formula & symmetry & theory & E$_{coh}$ [eV atom⁻¹] \\
\hline
Ca3Zr2Ti2CdP8 & I-4 & ML-DFT-r2SCAN & 4.58 \\